compound  symmetry  method  result
Sr3Tm4O9  I-4c2  ML-r2SCAN  clamped-ion dielectric permittivity ε(∞) 3.78
RaLu2O4  Cmcm  ML-HSE06  clamped-ion dielectric permittivity ε(∞) 3.90
Zn2AuInTe4  Pc  ML-HSE06  clamped-ion dielectric permittivity ε(∞) 8.9
AgSnSb2F13  Pnma  ML-HSE06  clamped-ion dielectric permittivity ε(∞) 2.32
Zn2Sn2AsP3  C2  ML-r2SCAN  ion-clamped dielectric constant (r²SCAN) 11.2
CsAlO2  Fd-3m  ML-r2SCAN  ion-clamped dielectric constant (r²SCAN) 3.00
AgZnInSe3  C2221  ML-r2SCAN  ion-clamped dielectric constant (r²SCAN) 7.60
Rb6MnZrTiO4F8  C2/m  ML-PBEsol+U  clamped-ion dielectric permittivity ε(∞) 2.97
Sr2MgP2  Cmc21  ML-r2SCAN  clamped-ion dielectric permittivity ε(∞) 6.78
Li4Mg(NH2)6  C2221  ML-HSE06  clamped-ion dielectric permittivity ε(∞) 2.51
MgHgGe2N4  Pc  ML-r2SCAN  ion-clamped dielectric constant (r²SCAN) 5.98
HfO(CO3)  P-62m  ML-HSE06, on the structure from r²SCAN  high-frequency dielectric constant (HSE06) 3.33
Ag4TeSeS6  P1  ML-HSE06  clamped-ion dielectric permittivity ε(∞) 7.61
BaPbS2  Amm2  ML-HSE06  clamped-ion dielectric permittivity ε(∞) 7.09
Ba8Zr3Cd2O19  P-1  ML-r2SCAN  ion-clamped dielectric constant (r²SCAN) 4.26
HgSi32C32  P-3m1  ML-r2SCAN  clamped-ion dielectric permittivity ε(∞) 7.02